Surrogate-model predictions

- α-quartz SiO2, Ge on Si's site next to Re on Si's site: ML-HSE06 (remark: shallow levels aren't counted) position of the -1/-2 level above the VBM 7.68 eV